double-layer LiTi2O4(OH) by ML-r²SCAN+rVV10 (remark: this method failed a lab check) => work of separation 0.483 J/m^2
Zr2Pt8As (Amm2, No. 38), (011)-oriented surface by ML-BEEF-vdW, on RPBE's structures => BEEF-vdW hydrogen adsorption energy E_ads -0.48 eV
NaNbSeS (P63mc), (10-10) surface by ML-r²SCAN+rVV10 => surface formation energy 1.24 J/m^2
Rh (Fm-3m), dilute Pt solute by ML-r2SCAN meta-GGA => enthalpy of solution from the pure element -0.08 eV
amorphous Sn38Zn38Ga24 oxide by ML-r²SCAN+rVV10 (remark: a learned potential made the glass) => gravimetric density 6.03 g cm⁻³
RhZnGaO4 (Imma, No. 74), at 300 K by ML-r2SCAN meta-GGA => κ_lat without phonon-isotope scattering 37 W m-1 K-1
BiGaRh2S6 (P2_1/m, No. 11), manganese dopant on a rhodium site (Mn(Rh)) by ML-r²SCAN with HSE06 band edges (remark: further charges may be stable) => charge-state transition level (0/-) referenced to the VBM 0.73 eV
1L antimonene/NbC(100) by ML-r²SCAN+rVV10 with HSE06 band edges (remark: this method failed a lab check) => n-type SBH 0.43 eV
3C-SiC(110) contacted by Ti3AlC2 by ML-r²SCAN with HSE06 band edges (remark: this method failed a lab check) => n-type SBH 0.48 eV
HgZnSe2 (I-42d, No. 122), (114)-oriented surface, from the bulk band edges by ML-HSE06 hybrid DFT => valence band maximum below the vacuum level 5.97 eV
Pb3TiO8 (I-42m, No. 121) by ML-DD-RSH-CAM with spin-orbit coupling => predicted band gap E_g 2.05 eV
melt-quenched amorphous Ti67Zr19B14 by ML-r2SCAN meta-GGA (remark: a learned potential made the glass; the modulus is about 15% above a fully relaxed glass's) => E 98 GPa
CoCr2SeS3 (I4_132, No. 214), at 300 K by ML-r²SCAN+rVV10 => κ_lat without phonon-isotope scattering 10.9 W m-1 K-1
MgGa3SnP5 (P1, No. 1), aluminum dopant on a tin site (Al(Sn)), in the growth that favours it most by ML-r²SCAN+rVV10 with HSE06 band edges (remark: further charges may be stable) => formation energy for E_F in the middle of the band gap -0.04 eV
LaHfRh2 (P4/mmm, No. 123) by ML-r2SCAN meta-GGA => shear modulus 33.3 GPa
CaGdLi2 (Fm-3m, No. 225), (331)-oriented surface by ML-r²SCAN+rVV10 => surface formation energy 0.71 J/m^2